In place of calculations or measurements, all entries below give a machine-learned model's estimate of what the named method would yield. Some random noise has been added.

For the lanthanum-molybdenum pair (LaB–MoB) in h-boron nitride (P63/mmc), ML-estimated HSE06 gives the binding energy of the complex (> 0 is attractive) for neutral pair from neutral constituents as 1.6 eV.
If you need the binding energy (separated minus paired, all defects neutral) for the La_Mo substitutional defect directly beside an extra Au atom on the monolayer in monolayer MoSe2, ML-estimated HSE06 gives about 0.95 eV.
Next is interstitial H next to interstitial Ta in zinc-blende ZnSe (F-43m), where ML-estimated HSE06 puts the binding energy (positive if they attract) (between neutral defects) at about 2.2 eV.
When the nearest-neighbour pair of Si substituting for S and Ru occupying one Mo site in monolayer MoS2 is treated with ML-estimated HSE06, the pair dissociation energy (energy needed to split the neutral pair into isolated neutral defects) is 1.4 eV.
For Ti on Ca's site next to interstitial Ti in CaF2 (Fm-3m), ML-estimated HSE06 gives the association energy (energy released on pairing) for neutral pair from neutral constituents as 1.4 eV.
ML-estimated HSE06 | a missing cadmium atom complexed with interstitial copper in cubic cadmium telluride | pair binding energy (energy released on pairing) for neutral pair from neutral constituents | 2.6 eV
Here the binding energy (positive if they attract) (between neutral defects) for the Sn_Al–Hfᵢ center in θ-aluminum oxide (C2/m) is given by ML-estimated HSE06 as 1.21 eV.
